Machine-learning estimates, not calculations

Calculations on the P_Hf–Zr_Hf center in ferroelectric orthorhombic HfO2 with ML-estimated DFT-HSE06 yield a complex binding energy for (P_Hf-Zr_Hf)^+1 from P_Hf^+1 + Zr_Hf^0 (positive means attraction) of 0.07 eV.
With surrogate DFT-HSE06, we obtain for the complex formed by a Ti substitutional on Si and vanadium in an interstitial position in 4H-SiC a complex binding energy for (Ti_Si-vanadium_i)^+2 from Ti_Si^0 + vanadium_i^+2 (positive means attraction) of 0.62 eV.
Calculations on the Sc_Al–Be_i center in AlN with surrogate DFT-HSE06 yield a complex binding energy for neutral defects (positive means attraction) of 0.51 eV.
With estimated DFT-HSE06, we obtain for the Se_Si–Cu_i center in Si a complex binding energy for (Se_Si-Cu_i)^0 from Se_Si^0 + Cu_i^0 (positive means attraction) of 0.78 eV.
With ML-predicted DFT-HSE06, we obtain for interstitial H next to interstitial vanadium (V, which isn't a vacancy) in monoclinic ZrO2 (space group P21/c) a complex binding energy for (H_i-vanadium_i)^0 from H_i^-1 + vanadium_i^+1 (positive means attraction) of 1.01 eV.
Calculations on the Ag_Si–Sn_Si center in α-quartz SiO2 with estimated DFT-HSE06 yield a complex binding energy for Fermi energy at the conduction band edge (positive means attraction) of -1.37 eV.
Calculations on the N_O–Fe_i center in HfZrO4 (space group Pc) (an ordered alloy) with estimated DFT-HSE06 yield a complex binding energy for (N_O-Fe_i)^0 from N_O^-1 + Fe_i^+1 (positive means attraction) of 0.53 eV.
With ML-estimated DFT-HSE06, we obtain for Ca on Al's site next to Hf on Al's site in theta-Al2O3 (space group C2/m) a complex binding energy for (Ca_Al-Hf_Al)^+1 from Ca_Al^0 + Hf_Al^+1 (positive means attraction) of 0.27 eV.
With ML-predicted DFT-HSE06, we obtain for the C_Ga–Cl_N center in GaN a complex binding energy for (C_Ga-Cl_N)^0 from C_Ga^+1 + Cl_N^0 + e⁻ (positive means attraction) of 2.25 eV.